Estimated by a model fitted to DFT

Within ML-HSE06, a nearest-neighbor pair of Ba in place of one C atom and an Au_C substitution in 4H-SiC (remark: shallow levels aren't counted) is found to have a ε(+1/0) − E_V of 1.29 eV.
Within ML-estimated HSE06, Br substituting for O directly beside the Y_Hf substitutional defect in monoclinic HfO2 is found to have a pair binding energy (Br_O(-1) + Y_Hf(-1) → Br_O–Y_Hf(-2)) of 0.21 eV.
Within estimated HSE06, fluorine on the oxygen site paired with a K_i interstitial in monoclinic ZrO2 is found to have a binding energy (positive if they attract) (between neutral defects) of 0.43 eV.
Lanthanum in place of one gallium atom next to sodium replacing a gallium atom in wurtzite GaN in P63mc was studied in ML-predicted HSE06 (remark: shallow levels aren't counted), where its +1/0 ionization level above the VBM equals 0.5 eV.
Within ML-predicted HSE06, a complex of a C atom occupying a Zr site and a La_Zr substitution in HfZrO4 in Pc (an ordered alloy) (remark: shallow levels aren't counted) is found to have a -1/-3 level relative to the VBM of 4.56 eV.
Within ML-estimated HSE06, Hf on the Ga sublattice as a nearest neighbour of Sc substituting for Ga in monoclinic Ga2O3 is found to have a E_B (neutral) of 0.09 eV.
Within ML-estimated HSE06, silicon in place of one aluminum atom paired with a nitrogen atom at an interstitial site in α-Al2O3 in R-3c is found to have a binding energy with pair and constituents neutral of 4.85 eV.
Within ML-estimated HSE06, a complex of Pd at a Si site and Sn in place of one Si atom in diamond cubic Si is found to have a binding energy (positive if they attract) (Pd_Si(+1) + Sn_Si(0) → Pd_Si–Sn_Si(+1)) of 0.24 eV.